Estimates, from a fitted model

HfSr2Cl8 (Pna21)'s room-temperature ML-estimated atomic volume is 26.4 Å³ per atom.
Cd0.8In2.05Ag0.1Sb0.05Te4's room-temperature ML-estimated energy gap is 1.34 eV.
Sr0.84Tm0.001Mo1.159O4's room-temperature ML-estimated thermal conductivity κ is 0.0464 W/(cm K).
Ba0.92Fe4P0.1Sb11.94 (space group Im-3)'s room-temperature ML-estimated lattice thermal conductivity is 2.05 W/(m K).
HfSe1.7Ga0.3's room-temperature ML-estimated enthalpy of formation from the elements is -1.19 eV per atom.
Fe3AsO4O3's room-temperature ML-estimated bulk modulus is 120 gigapascals.
Cl2HNa's room-temperature ML-estimated enthalpy of formation from the elements is -1.40 eV per atom.
Ir2Ca3O7's room-temperature ML-estimated thermal conductivity κ is 0.051 W/(cm K).
FeTaLuIO5's room-temperature ML-estimated bulk modulus is 79 gigapascals.
Li0.07Pd0.93O's room-temperature ML-estimated C11 is 207 gigapascals.
Be0.04Ga0.96Sb0.95Te0.05's room-temperature ML-estimated energy gap is 0.77 eV.
Sb2SeNF11's room-temperature ML-estimated atomic volume is 16.27 Å³ per atom.
In2BeSe4 [Fd-3m]'s room-temperature ML-estimated refractive index is 2.91.
CeAsN (Pnma)'s room-temperature ML-estimated bulk modulus is 77 gigapascals.
LaCs3F6's room-temperature ML-estimated T_m is 945 K.
FePNiCr (Fm-3m)'s room-temperature ML-estimated linear thermal expansion coefficient is 8 10⁻⁶ K⁻¹.